Estimates for ideal, clean interfaces

## tetragonal Ta₅Si₃(110) grown on fcc Th(100)
ML-estimated r²SCAN+rVV10 results
work of separation per unit area: 3.16 J/m^2

## C40 NbGe₂(10-11) grown on trigonal SiO₂(10-10)
ML-estimated r²SCAN+rVV10 results
remark: this method failed a lab check: work of separation
work of separation per unit area: 2.01 J/m^2

## L10 MnPt(001) grown on cubic SrS(100)
ML-estimated r²SCAN+rVV10 results
remark: this method failed a lab check: work of separation
work of separation per unit area: 1.02 J/m^2

## P6/mmm LaZn5(10-10) on R3m NiS(11-20)
ML-estimated r²SCAN+rVV10 results
work of separation per unit area: 2.55 J/m^2